Calculated results with some random noise added

formula & system & functional & remark & binding energy (positive if they attract) (Ca_Zr(0) + Sc_Zr(0) → Ca_Zr–Sc_Zr(0)) [eV] \\
\hline
m-zirconia & calcium–scandium complex (CaZr–ScZr) & approximate hybrid DFT (HSE06) & the host may rearrange around Ca_Zr–Sc_Zr(0); the host may rearrange around Ca_Zr(0) & 0.83 \\